Surrogate-model predictions for materials that may not exist

ML-hybrid DFT (HSE06) predicts that non-crystalline SiLaTiOxNy (Si:La:Ti = 52:43:5, O:N = 67:33) (remark: a learned potential made the glass) has an estimated gap with tail states of 3.83 eV.

ML-hybrid DFT (HSE06) gives amorphous As35Sb20Se38Te7 (remark: a learned potential made the glass) an estimated E_gap (excl. tail states) of 1.76 eV.